1L MoSi2N4 in contact with NbSe2 was studied in ML-r2SCAN+rVV10, where its work of separation without relaxation equals 0.3 J/m^2.